Estimates, from a fitted model

For each compound: ML-estimated average atomic volume [Å³]; ML-estimated Debye temperature [K]
SrYFe$_{0.97}$Cr$_{0.03}$CuO$_{4.95}$ (P4mm, tetragonal) 12.22 433
PbP$_2$H$_{14}$C$_5$O$_2$F$_4$ (Cmce, orthorhombic) 10.55 231
Sn2AuBr7 33.0 110
Bi$_{0.9}$Dy$_{0.1}$VO$_4$ 13.81 315
AlH5S2O8 9.94 435
NaSn$_{0.06}$Pb$_{2.94}$ 29.0 113
Rb$_2$CuGe$_4$O$_{10}$ (P2$_1$2$_1$2$_1$, orthorhombic) 15.23 336
BaGdAgSe$_3$ 27.0 206
Y7Co3 25.0 218
NaTm$_3$SiS$_7$ 20.1 297
Dy3Co5O12 10.74 504
CsCoCl$_4$ 29.3 150
Gd2Mo5S18 22.9 247
Sr$_3$B$_3$Cl$_2$ 21.8 325
CrCa$_2$OF$_6$ 12.57 424
KIn(GeO$_3$)$_2$ 13.99 404
K$_3$DyMn$_2$O$_8$ 15.77 331
SbAsCl8O 27.3 151
Ir$_{0.47}$Sn$_{0.53}$O$_2$ (P4$_2$/mnm, tetragonal) 11.39 475
TlSmO$_2$ 17.87 240
CeBiCu$_2$O$_2$Zn$_2$ 16.56 249
TmGaRh 18.30 231
EuRh$_{1.9}$Pd$_{0.1}$ 18.01 229
SrH$_2$C$_6$N$_2$O$_6$ 11.64 326
GeAs$_{0.75}$Mo$_{0.25}$ 18.84 368
H$_{0.06}$K$_{3.94}$Na$_2$TeO$_6$ 16.72 328
FeH$_6$Se$_2$NO$_9$ 10.70 317
NaTe6MnH3F5 (#4) 19.80 182
Mg$_3$Ni 18.38 380
Mg$_6$Co$_{25}$S$_{27}$ 15.47 389
CaGeFe (P4/nmm) 19.83 322
Tm$_2$BaLa$_2$O$_7$ 15.82 382